formula & symmetry & case & functional & remark & result \\
\hline
RbCdF$_3$ & P2$_1$/c & temp. 300 K & ML-r²SCAN+rVV10 & - & isotopically pure lattice thermal conductivity 1.1 W m-1 K-1 \\
monolayer WS2 on Mo(110) & - & - & ML-r²SCAN+rVV10 with HSE06 band edges & this method failed a lab check & electron injection barrier 0.8 eV \\
MgSc$_4$Al$_6$O$_{16}$ & C2 & - & ML-HSE & - & optical dielectric constant 3.2 \\
melt-quenched amorphous Ga$_7$Ge$_{32}$Si$_{12}$Te$_{49}$ (at.%) & - & - & ML-r²SCAN+D3 & a learned potential made the glass & estimated bandgap energy with band tails omitted 1.1 eV \\
YSc$_3$S$_6$ & C2 & - & ML-r²SCAN & - & optical dielectric constant 6.8 \\
melt-quenched amorphous Ge$_{13}$Te$_{87}$ (at.%) & - & - & an ML model of a learned potential & - & density 5.5 g/cm^3 \\
YPO$_4$ (100)/Zn (0001) interface & - & - & ML-r²SCAN+rVV10 with HSE06 band edges & - & electron injection barrier 3.3 eV \\
Ti-ended Ti$_2$SnC (0001)/Pd (111) interface & - & - & ML-r²SCAN+rVV10 & this method failed a lab check & interfacial work of separation 5.6 J/m² \\
CaF$_2$ & Pbcn & vacant F site (VF) & ML-DD-RSH-CAM & further charges may be stable & (+/0) CTL above the VBM 8.9 eV \\
RhAs2 & P43212 & As vacancy & ML-DD-RSH-CAM & further charges may be stable & (+/0) CTL above the VBM 0.3 eV \\
bilayer InOCl & - & - & ML-r²SCAN+rVV10 & this method failed a lab check & work of adhesion 0.21 J/m² \\
TiRhSn & P-62m & - & ML-r²SCAN & - & Drude plasma energy ħΩ_p 1.7 eV \\
junction between NaNbO$_3$ and Sr$_{0.5}$Pb$_{0.5}$HfO$_3$ on YSc$_{0.25}$In$_{0.75}$O$_3$(001) & - & - & an ML model of a dielectric-dependent hybrid+SOC & this method failed a lab check & valence band lineup (first layer measured from the second layer) -0.7 eV \\
cubic LiZn (111) with a rhombohedral RbNdS$_2$ (0001) overlayer & - & - & ML-r²SCAN+rVV10 & this method failed a lab check & interfacial work of separation 0.3 J/m² \\
Hf$_3$S (121) & P4$_2$/n & - & ML-r²SCAN & - & workfunction 3.5 eV \\
VMnPd$_4$ & Pmmm & - & ML-HSE & - & estimated band gap E$_g$ 0.0 eV \\